These calculated values have been blurred a little, so none is exact

1. corundum (Al2O3), V_Al defect paired with Zn at a site normally held by Al at nearest-neighbour distance: approximate HSE06 (remark: Zn_Al–v_Al(-4) may not be converged; Zn_Al–v_Al can rearrange into a lower defect; v_Al can rearrange into a lower defect) binding energy associated with Zn_Al(-1) + v_Al(-3) → Zn_Al–v_Al(-4) -1.14 eV
2. polar orthorhombic HfO2, vacant oxygen site beside a vacant hafnium site: approximate HSE06 (remark: the host may rearrange around v_Hf–v_O(+2); a lower state of v_Hf–v_O(+2) may be missing; v_Hf(0) can rearrange into a lower defect; the host may rearrange around v_Hf(0); v_Hf can rearrange into a lower defect) reaction energy gain for v_Hf(0) + v_O(+2) → v_Hf–v_O(+2) 1.21 eV
3. wurtzite AlN, first-neighbour pair formed by Ti at a site normally held by Al and Zr occupying one Al site: approximate HSE06 binding energy of the complex formed via Ti_Al(0) + Zr_Al(+1) → Ti_Al–Zr_Al(+1) -0.06 eV
4. Si2N2O (space group Cmc21), O vacancy immediately neighbouring the F-on-O substitution: approximate HSE06 stabilization energy of the pair in F_O(+1) + v_O(+2) → F_O–v_O(+3) -1.01 eV
5. 4H-SiC (space group P6₃mc), complex of vanadium substituting for Si and B substituting for Si: approximate HSE06 hybrid DFT binding energy (positive if they attract) (B_Si(-1) + vanadium_Si(-1) → B_Si–vanadium_Si(-2)) -0.79 eV
6. cubic Y2O3, vacancy of O next to interstitial H: approximate HSE06 (remark: the atom fills the vacancy) neutral-state association energy 3.75 eV
7. cubic In2O3, Mg_In-V_In complex: approximate HSE06 neutral binding energy 1.22 eV
8. β-Ga2O3, magnesium atom occupying a gallium site beside chlorine replacing an oxygen atom: approximate HSE06 binding energy (positive if they attract) (Fermi level at mid-gap) 0.71 eV